Properties predicted by machine learning for real and hypothetical materials

Calculations on CsCuZrSeS2 [Pnma] with ML-r2SCAN+rVV10 yield a bulk modulus of 42.1 GPa.